Surrogate-model predictions

garnet Y₃Al₅O₁₂, N diffusing interstitially, charge state -3
functional: surrogate HSE06
migration barrier: 1.38 eV

cubic Sc₂O₃, vacancy–Hf complex (v_Sc–Hf_Sc)
functional: ML-estimated HSE06
Eb (isolated defects minus complex) for Hf_Sc (q = +1) + v_Sc (q = -3) ⇌ (Hf_Sc-v_Sc) (q = -2): 0.98 eV

zinc-blende Si₀.₅Ge₀.₅, F–As complex (F_Si–As_Si), chemically ordered alloy
functional: ML-estimated HSE06
remark: shallow levels aren't counted
donor level (1+/0) above Ev: 0.44 eV

α-quartz GeO2 in P3121, Ca on Ge's site next to interstitial Mn
functional: ML-predicted HSE06
Eb (isolated defects minus complex) for Ca_Ge (q = -1) + Mnᵢ (q = +2) ⇌ (Ca_Ge-Mnᵢ) (q = +1): 3.04 eV

antiferrodistortive SrTiO₃, Fe–F complex (Fe_Ti–F_O)
functional: surrogate HSE06
Eb (isolated defects minus complex) for F_O (q = +1) + Fe_Ti (q = +1) + h⁺ ⇌ (F_O-Fe_Ti) (q = +3): 0 eV

alpha-quartz SiO2 in P3221, interstitial Cu next to interstitial K
functional: ML-estimated HSE06
remark: shallow levels aren't counted
transition level (2+/0) above Ev: 4.43 eV

WS2 in P63/mmc, Br migration by the interstitial mechanism, bulk 2H, charge -1
functional: estimated HSE06
migration barrier: 1.08 eV

monoclinic HfO2 in P21/c, Lu on Hf's site next to Se on O's site
functional: ML-HSE06
Eb (isolated defects minus complex) for Lu_Hf (q = -1) + Se_O (q = +8) ⇌ (Lu_Hf-Se_O) (q = +7): 1.89 eV